A fitted model's guesses for real and hypothetical materials:

Calculations on HfCo₃ (Cmcm, no. 63) with ML-r²SCAN yield a vibrational free energy (200 K) of 11.7 meV/atom.
Calculations on BaBi₂S₄ (Pnma, no. 62) with ML-r2SCAN+rVV10 yield a vibrational free energy (200 K) of -3.7 meV/atom.
Calculations on BaSr₂Te₃ (Immm, no. 71) with ML-r2SCAN+rVV10 yield a vibrational free energy (200 K) of -23.8 meV/atom.
With ML-r²SCAN, we obtain for Ag₂B₂S₅ (Cmcm, no. 63) a vibrational free energy (200 K) of 33.7 meV/atom.
With ML-r²SCAN, we obtain for Nb₅Si₂C₃ (R3̄m, no. 166) a vibrational free energy (200 K) of 51.1 meV/atom.
Calculations on FeMnCr2O6 (R3) with ML-r2SCAN+U yield a vibrational free energy (200 K) of 67.6 meV/atom.
With ML-r2SCAN+U, we obtain for W(SbO₄)Br (P4₂/m, no. 84) a vibrational free energy (200 K) of 40.1 meV/atom.
With ML-r²SCAN, we obtain for BaBiSbO6 (P-31c) a vibrational free energy (200 K) of 47.2 meV/atom.
With ML-r2SCAN+rVV10, we obtain for GeCl₂F₁₀ (P2₁/c, no. 14) a vibrational free energy (200 K) of 39.8 meV/atom.
Calculations on ordered In₀.₈₇₅Ga₀.₁₂₅P (F4̄3m, no. 216) with ML-r2SCAN+rVV10 yield a vibrational free energy (200 K) of 17.0 meV/atom.
With ML-r²SCAN, we obtain for Nb9Si3Sn4BMo9Ir2 (I4/mmm) a vibrational free energy (200 K) of 21.4 meV/atom.
With ML-r2SCAN+U, we obtain for Ca2Pb2CuFeO6 (Pnc2) a vibrational free energy (200 K) of 31.9 meV/atom.
With ML-r2SCAN+rVV10, we obtain for CuV₂O₂F₈ (P2₁2₁2₁, no. 19) a vibrational free energy (200 K) of 50.1 meV/atom.
With ML-r2SCAN+rVV10, we obtain for CaAl2Ga4TeS9 (P-31c) a vibrational free energy (200 K) of 23.9 meV/atom.
With ML-r²SCAN, we obtain for CuMnSnS₄ (Imma, no. 74) a vibrational free energy (200 K) of 17.9 meV/atom.
With ML-r2SCAN+rVV10, we obtain for CsBiPSe3 (Amm2) a vibrational free energy (200 K) of -17.4 meV/atom.
With ML-r2SCAN+U, we obtain for weberite Na₂CuInF₇ a vibrational free energy (200 K) of 29.7 meV/atom.
With ML-r2SCAN+U, we obtain for NiRhPdO6 (P-31c) a vibrational free energy (200 K) of 63.3 meV/atom.
Calculations on SbBiSe₃ (Pnma, no. 62) with ML-r2SCAN+rVV10 yield a vibrational free energy (200 K) of -19.2 meV/atom.
With ML-r²SCAN, we obtain for GeB₂O₅ (P2/m, no. 10) a vibrational free energy (200 K) of 110.4 meV/atom.
Calculations on ordered AgInTe₀.₅Se₁.₅ (Pnc2, no. 30) with ML-r2SCAN+rVV10 yield a vibrational free energy (200 K) of -19.2 meV/atom.
With ML-r2SCAN+rVV10, we obtain for Tl₂Pb₂US₆ (C2/m, no. 12) a vibrational free energy (200 K) of -13.1 meV/atom.
Calculations on Ba₃CoMoO₆ (C2/c, no. 15) with ML-r2SCAN+U yield a vibrational free energy (200 K) of 32.0 meV/atom.
With ML-r²SCAN, we obtain for TiAgSi (Pnma) a vibrational free energy (200 K) of 20.6 meV/atom.
Calculations on Gd₃CdGaS₇ (P1̄, no. 2) with ML-r²SCAN yield a vibrational free energy (200 K) of 10.8 meV/atom.
Calculations on Ba₃CoRuO₆ (C2/c, no. 15) with ML-r2SCAN+U yield a vibrational free energy (200 K) of 32.8 meV/atom.
With ML-r2SCAN+rVV10, we obtain for Ba₃BiP (Pnma, no. 62) a vibrational free energy (200 K) of -29.7 meV/atom.
Calculations on VTe₃ (P3̄, no. 147) with ML-r2SCAN+rVV10 yield a vibrational free energy (200 K) of -10.5 meV/atom.
Calculations on Sc6Fe16Si7 (Fm-3m) with ML-r²SCAN yield a vibrational free energy (200 K) of 27.2 meV/atom.
With ML-r²SCAN, we obtain for C4H7N3O3 (P21/c) a vibrational free energy (200 K) of 199.2 meV/atom.
Calculations on TlPt₂S₃ (P3̄m1, no. 164) with ML-r²SCAN yield a vibrational free energy (200 K) of 9.2 meV/atom.